* Ti3C2Cl2/monolayer palladium diselenide: ML-r2SCAN+rVV10 unrelaxed work of adhesion 0.21 J m-2
* 1T-TaSe2/monolayer bismuth oxychloride: ML-r2SCAN+rVV10 unrelaxed work of adhesion 0.23 J m-2
* monolayer WSi2N4 on ZrSiTe: ML-r2SCAN+rVV10 unrelaxed work of adhesion 0.29 J m-2
* ruthenium(11-20)/monolayer germanium selenide: ML-r2SCAN+rVV10 unrelaxed work of adhesion 5.01 J m-2
* rhodium(100)/monolayer MoSSe (S side down): ML-r2SCAN+rVV10 unrelaxed work of adhesion 1.87 J m-2
* monolayer Bi2Te3 on Pt(111): ML-r2SCAN+rVV10 unrelaxed work of adhesion 1.65 J m-2
* palladium(100)/monolayer MoSi2N4: ML-r2SCAN+rVV10 unrelaxed work of adhesion 0.70 J m-2
* lead(100)/monolayer gallium telluride: ML-r2SCAN+rVV10 unrelaxed work of adhesion 0.28 J m-2
* antimony(0001)/monolayer palladium disulfide: ML-r2SCAN+rVV10 unrelaxed work of adhesion 0.30 J m-2
* platinum(110)/monolayer tungsten diselenide: ML-r2SCAN+rVV10 unrelaxed work of adhesion 1.38 J m-2
* arsenic(01-12)/monolayer zirconium trisulfide: ML-r2SCAN+rVV10 unrelaxed work of adhesion 0.35 J m-2
* ruthenium(10-11)/monolayer arsenene: ML-r2SCAN+rVV10 unrelaxed work of adhesion 2.89 J m-2
* silver(110)/monolayer antimony telluride: ML-r2SCAN+rVV10 unrelaxed work of adhesion 0.87 J m-2
* bismuth(01-12)/monolayer bismuth telluride: ML-r2SCAN+rVV10 unrelaxed work of adhesion 0.35 J m-2
* aluminum(110)/monolayer MoSSe (S side down): ML-r2SCAN+rVV10 unrelaxed work of adhesion 0.75 J m-2
* monolayer ZrS3 on 1T-TaS2: ML-r2SCAN+rVV10 unrelaxed work of adhesion 0.28 J m-2
* monolayer BiOBr on Tl(10-10): ML-r2SCAN+rVV10 unrelaxed work of adhesion 0.31 J m-2
* monolayer BiOBr on Bi(01-12): ML-r2SCAN+rVV10 unrelaxed work of adhesion 0.25 J m-2
* monolayer MoTe2 on Tl(10-10): ML-r2SCAN+rVV10 unrelaxed work of adhesion 0.43 J m-2
* rhodium(100)/monolayer lead iodide: ML-r2SCAN+rVV10 unrelaxed work of adhesion 1.95 J m-2
* titanium nitride (110)/monolayer tin diselenide: ML-r2SCAN+rVV10 unrelaxed work of adhesion 3.55 J m-2
* cobalt(10-10)/monolayer bismuth oxychloride: ML-r2SCAN+rVV10 unrelaxed work of adhesion 0.54 J m-2
* cadmium(10-10)/monolayer platinum ditelluride: ML-r2SCAN+rVV10 unrelaxed work of adhesion 0.52 J m-2
* monolayer ZrS2 on Ir(110): ML-r2SCAN+rVV10 unrelaxed work of adhesion 2.36 J m-2
* Cu3Au(111)/monolayer bismuth selenide: ML-r2SCAN+rVV10 unrelaxed work of adhesion 0.93 J m-2
* osmium(0001)/monolayer bismuth selenide: ML-r2SCAN+rVV10 unrelaxed work of adhesion 2.55 J m-2
* monolayer BiOCl on Zr(10-10): ML-r2SCAN+rVV10 unrelaxed work of adhesion 3.99 J m-2
* molybdenum disilicide (110)/monolayer molybdenum ditelluride: ML-r2SCAN+rVV10 unrelaxed work of adhesion 0.92 J m-2
* zinc(10-10)/monolayer platinum ditelluride: ML-r2SCAN+rVV10 unrelaxed work of adhesion 0.53 J m-2
* ruthenium(0001)/monolayer gallium selenide: ML-r2SCAN+rVV10 unrelaxed work of adhesion 1.14 J m-2
* tantalum diselenide/monolayer tin monosulfide: ML-r2SCAN+rVV10 unrelaxed work of adhesion 0.38 J m-2
* iridium ditelluride/monolayer bismuth selenide: ML-r2SCAN+rVV10 unrelaxed work of adhesion 0.29 J m-2